Estimates for ideal, clean interfaces

estimated r2SCAN+rVV10 gives Ir(100) [Fm3̄m]/YPo(100) [Fm3̄m] a W_sep of 3.35 J m-2.

estimated r2SCAN+rVV10 predicts that PtTe₂(0001) [P3̄m1]/CdS(101̄0) [P6₃mc] (remark: this method failed a lab check: work of separation) has a W_sep of 0.45 J m-2.